# Values estimated by a neural network for possibly hypothetical materials (not calculations)

Sr-La-Ga compound SrLaGa3 (Cmcm), (111) slab
functional: ML-DFT-r2SCAN
mean in-plane tensile surface stress: 0.41 N/m

Co-Pt compound CoPt (Pmma), (001) slab
functional: ML-DFT-r2SCAN
mean in-plane tensile surface stress: 1.91 N/m

(112)-oriented Y3MnGaSi2Pd surface (P-4m2)
functional: ML-DFT-r2SCAN
mean in-plane tensile surface stress: 0.97 N/m

(10-1)-oriented Ni2GeSi surface (P21/m)
functional: ML-DFT-r2SCAN
mean in-plane tensile surface stress: 1.53 N/m

(010)-oriented CdCu2SiSe3S surface (Cm)
functional: ML-DFT-r2SCAN
mean in-plane tensile surface stress: 0.08 N/m

(101)-oriented HgAg2GeS4 surface (I-42m)
functional: ML-r²SCAN+rVV10
mean in-plane tensile surface stress: -0.13 N/m

(0001)-oriented niobium(IV) telluride surface (P63/mmc)
functional: ML-r²SCAN+rVV10
mean in-plane tensile surface stress: 0.05 N/m

Zr-Zn-Co-Pd compound ZrZnCo2Pd2 (P-6m2), (11-20) slab
functional: ML-DFT-r2SCAN
mean in-plane tensile surface stress: 1.62 N/m

(011)-oriented Zn4SiN4 surface (Pnma)
functional: ML-DFT-r2SCAN
mean in-plane tensile surface stress: -0.29 N/m

(100)-oriented CoMn2Si2O7 surface (P-421m)
functional: ML-r²SCAN+U
mean in-plane tensile surface stress: 0.37 N/m

BaSrSiTe2S2 (P21/m), (104) surface
functional: ML-r²SCAN+rVV10
mean in-plane tensile surface stress: 0.18 N/m

(100)-oriented VSrAs2O8 surface (P21/c)
functional: ML-r²SCAN+U
mean in-plane tensile surface stress: 0.17 N/m